Machine-learning estimates for known or invented materials (not first-principles results):

With ML-HSE06, we obtain for orthorhombic Co2SrO4 [#59] an estimated band gap of 3.9 eV.
Calculations on monoclinic W3Ca2O8 [#12] with ML-HSE06 yield an electronic permittivity of 4.7.
Calculations on glassy Pb24.8Ge7.6W5.6Al2O59.9 with ML-r2SCAN (remark: a learned potential made the glass) yield a static dielectric constant of 18.
With ML-r2SCAN, we obtain for the (100) face of monoclinic HgLiAsO4 [#5] an ionization energy of 7.2 eV.
Calculations on gold containing dissolved titanium at 800 kelvin with ML-r2SCAN yield a free energy of segregation to grain boundaries of -0.1 eV.
Calculations on the (01-1) face of triclinic Ge2TeSe3 [#1] with ML-r2SCAN+rVV10 yield a surface energy of 0.4 J/m2.
With ML-HSE06 with spin-orbit coupling where it matters, averaged at 300 K, over all directions, we obtain for monoclinic Rb2SiS4 [#12] a mean hole mass in HSE06 of 1.8 mₑ.
With ML-r2SCAN, we obtain for glassy Sc26.4Mg6.7Ca5.9Si2.9O58.1 (remark: a learned potential made the glass) a formation energy of -3.4 eV/atom.
Calculations on hexagonal Ga3Be2Lu3C5O9 [#186] (T = 300 K) with ML-r2SCAN yield an isotopically pure lattice thermal conductivity of 10 W/(m K).
Calculations on the P_O defect in tetragonal MgCu2GeO4 [#121] with ML-DD-RSH-CAM (remark: further charges may be stable) yield a transition level above valence band (0/-1) of 2.3 eV.
With ML-r2SCAN, we obtain for hexagonal Ti3O4C [#188] a formation energy of -2.6 eV/atom.
Calculations on the In0.5Al0.1875Ga0.3125P/AlAsSb (6.25% Sb) interface grown on InP(001) with ML-HSE06 + SOC (remark: this method failed a lab check) yield an electron barrier from the first layer into the second of 0.0 eV.
With ML-r2SCANh, we obtain for Y3PS3 [R3c] a formation energy of -2.3 eV/atom.
With ML-r2SCAN, we obtain for orthorhombic Ga7Mg2 [#31] a plasma frequency of 6.0 eV.
Calculations on cubic Rh4Cu3O12 [#204] with ML-r2SCAN yield a formation energy of -0.8 eV/atom.
With ML-r2SCAN+rVV10, we obtain for glassy Si27.2Al11.4Sr2O30.9N28.5 (remark: a learned potential made the glass) a Young's modulus of 158 GPa.
With ML-r2SCAN with HSE06's shift, we obtain for glassy Y21Si15.8O63.2 (remark: a learned potential made the glass; this method failed a lab check) an estimated Tauc gap of 6.1 eV.
Calculations on the Va_Sn defect in monoclinic Sn2Pt2TeS [#4] with ML-r2SCAN+rVV10 with HSE06 band edges (remark: further charges may be stable) yield a transition level above valence band (+1/0) of 0.3 eV.
Calculations on FrFeMo2O8 [C2/m] with ML-HSE06 yield an estimated band gap of 3.9 eV.
With ML-r2SCAN on a learned potential's paths, we obtain for Pt diffusion via vacancies in rhombohedral Pt3NiZnO8 [#166] (ion charge: 3, path: the easiest) a migration barrier of 2.0 eV.
With ML-r2SCAN, we obtain for crystalline TcRu on amorphous HfO2 with 2 O/nm² between them (remark: a learned potential made the glass) a unrelaxed work of separation of 2.0 J/m².
Calculations on triclinic AgGdLa5O9 [#1] with ML-r2SCAN yield a mean electron effective mass of 1.4 m_e.
Calculations on the GaAs(001)/Nb2AlC interface with ML-r2SCAN yield an interface energy of 0.5 J/m².
Calculations on K2B6O9F2 [Cc] with ML-r2SCAN yield a shear modulus of 21 GPa.